ordered Ba₁.₅Sr₀.₅Nb₃VO₁₂ (C2/c) by ML-r²SCAN -> shear modulus 46.1 GPa
MgPS₃F (101̄4) surface (R3̄), from the bulk band edges by ML-r2SCAN+rVV10 -> ionization potential 6.80 eV
neodymium aluminate (Pm3̄m), O interstitial migration, ion charge: 2, path: the easiest by ML-HSE06 on a learned potential's paths -> migration barrier 0.41 eV
amorphous K56La44 oxide by ML-r2SCAN+rVV10 (remark: a learned potential made the glass) -> Young's modulus 40.1 GPa
LiNb₁₃O₃₃ (C2/m) by ML-r2SCAN and HSE06 -> static permittivity 31.4
Li₂AgBiBr₆ (C2), substitutional Sn impurity at the Bi site (Sn_Bi) by ML-r2SCAN+rVV10 with HSE06 band edges (remark: further charges may be stable) -> transition level above valence band (0/-1) 1.50 eV
face-centered cubic Au(111) deposited on cubic MgS(100) by ML-r2SCAN+rVV10 with HSE06 band edges (remark: this method failed a lab check) -> electron barrier 1.99 eV
Ba3Mg2Cu34Ni5 (I4/mmm), (100) surface by ML-r²SCAN -> work function 3.50 eV
Ca₃Al₂P₄ (C2/c) by ML-r²SCAN -> hole mass 0.44 m_e
Sr₃Al₂FeCu₄₇Sn₁₆ (P4₂/mmc) by ML-r²SCAN -> resistivity at 300 K 26.3 μΩ cm
HfGeC (P4/nmm) by ML-r²SCAN -> shear modulus 99 GPa
ZrNS (P1̄) by ML-r2SCAN+rVV10 -> energy of formation -1.62 eV per atom